Compound	Symmetry	Method	Debye temperature [K]
Tb2CuRh6	Fm-3m	ML-r²SCAN	313